{"formula": "Sn7Mo3", "sg": "C2/m, #12", "xc": "ML-r2SCAN", "C33 [GPa]": 183}
{"formula": "Ta3YbSrO10", "sg": "Cm, #8", "xc": "ML-r2SCAN", "C33 [GPa]": 272}
{"formula": "MnLa4Se7", "sg": "Cm, #8", "xc": "ML-r2SCAN+rVV10", "C33 [GPa]": 93}
{"formula": "Mo3Ni4Na2P", "sg": "Cm, #8", "xc": "ML-r2SCAN", "C33 [GPa]": 182}
{"formula": "Ag4Mg4Sr5", "sg": "I4/m, #87", "xc": "ML-r2SCAN", "C33 [GPa]": 42}
{"formula": "Ti4CuIn3", "sg": "P4/mmm", "xc": "ML-r2SCAN", "C33 [GPa]": 164}
{"formula": "Ca4Mg2La3", "sg": "C2/m, #12", "xc": "ML-r2SCAN", "C33 [GPa]": 43}
{"formula": "SiVO4", "sg": "Cm", "xc": "ML-r2SCAN+U", "C33 [GPa]": 256}
{"formula": "Tl5PbSi3", "sg": "Cmce", "xc": "ML-r2SCAN", "C33 [GPa]": 51}
{"formula": "PdMg2WN", "sg": "P4/mmm, #123", "xc": "ML-r2SCAN", "C33 [GPa]": 353}
{"formula": "Au15AgFe4Zn12Hf", "sg": "Pmm2, #25", "xc": "ML-r2SCAN", "C33 [GPa]": 172}
{"formula": "YZr4Si8Sn", "sg": "C2/m", "xc": "ML-r2SCAN", "C33 [GPa]": 201}
{"formula": "Pd4Ca3Si2", "sg": "C2/m, #12", "xc": "ML-r2SCAN", "C33 [GPa]": 114}
{"formula": "GaCu2Y2", "sg": "C2/c, #15", "xc": "ML-r2SCAN", "C33 [GPa]": 116}
{"formula": "NbAu2AgBa", "sg": "I-4m2, #119", "xc": "ML-r2SCAN", "C33 [GPa]": 103}
{"formula": "Ga5Y3S12", "sg": "P21/m, #11", "xc": "ML-r2SCAN", "C33 [GPa]": 100}